Estimated by a model fitted to DFT

{"formula": "Fm-3m Na2Te(110) on I-42d ZnSnSb2(110)", "xc": "ML-estimated r2SCAN+rVV10", "work of separation (WoS) [J/m^2]": 0.55}
{"formula": "orthorhombic Zn2SnO4(001) [spinel (100)]/cubic KMgH3(100) junction", "xc": "ML-estimated r2SCAN+rVV10", "work of separation (WoS) [J/m^2]": 0.97}
{"formula": "hexagonal YSi2(11-20)/rhombohedral KDyS2(0001) junction", "xc": "ML-estimated r2SCAN+rVV10", "remark": "this method failed a lab check: work of separation", "work of separation (WoS) [J/m^2]": 0.36}
{"formula": "hexagonal Pt2Si3(10-10)/tetragonal In(001) junction", "xc": "ML-estimated r2SCAN+rVV10", "work of separation (WoS) [J/m^2]": 1.42}
{"formula": "Fm-3m NbC(100) on P63mc BeO(11-20)", "xc": "ML-estimated r2SCAN+rVV10", "remark": "this method failed a lab check: work of separation", "work of separation (WoS) [J/m^2]": 2.05}
{"formula": "trigonal Sb2Te(0001)/cubic NdTe(100) junction", "xc": "ML-estimated r2SCAN+rVV10", "work of separation (WoS) [J/m^2]": 0.72}
{"formula": "Ir(001) on Ta-ended Ta2N(10−11) (ε-Fe2N structure)", "xc": "ML-estimated r2SCAN+rVV10", "remark": "this method has passed no lab check, and failed one on pairs that react", "interfacial cleavage energy [J/m^2]": 6.15}
{"formula": "hexagonal Pt2Ge(10-10)/cubic MgTe2(100) junction", "xc": "ML-estimated r2SCAN+rVV10", "remark": "this method failed a lab check: work of separation", "work of separation (WoS) [J/m^2]": 1.37}
{"formula": "TaSi2(10−11) with a Re(0001) overlayer", "xc": "ML-estimated r2SCAN+rVV10", "remark": "this method has passed no lab check, and failed one on pairs that react", "interfacial cleavage energy [J/m^2]": 4.16}
{"formula": "orthorhombic IrGe(011)/monoclinic MoO2(100) junction", "xc": "ML-estimated r2SCAN+rVV10", "work of separation (WoS) [J/m^2]": 1.17}
{"formula": "cubic Ag(110)/tetragonal Ba3In2O6(001) junction", "xc": "ML-estimated r2SCAN+rVV10", "remark": "this method failed a lab check: work of separation", "work of separation (WoS) [J/m^2]": 1.09}
{"formula": "tetragonal Zr2Ni(211)/rhombohedral KNdTe2(10-14) junction", "xc": "ML-estimated r2SCAN+rVV10", "remark": "this method failed a lab check: work of separation", "work of separation (WoS) [J/m^2]": 1.43}
{"formula": "cubic Pt(110)/tetragonal ZrO2(001) junction", "xc": "ML-estimated r2SCAN+rVV10", "remark": "this method failed a lab check: work of separation", "work of separation (WoS) [J/m^2]": 1.54}
{"formula": "orthorhombic Pd2B(010)/cubic Ti3AlC(100) junction", "xc": "ML-estimated r2SCAN+rVV10", "work of separation (WoS) [J/m^2]": 3.22}
{"formula": "cubic Au(111)/cubic LiI(100) junction", "xc": "ML-estimated r2SCAN+rVV10", "remark": "this method failed a lab check: work of separation", "work of separation (WoS) [J/m^2]": 0.5}
{"formula": "P3121 IrGe4(10-11) on Fm-3m NaI(100)", "xc": "ML-estimated r2SCAN+rVV10", "remark": "this method failed a lab check: work of separation", "work of separation (WoS) [J/m^2]": 0.37}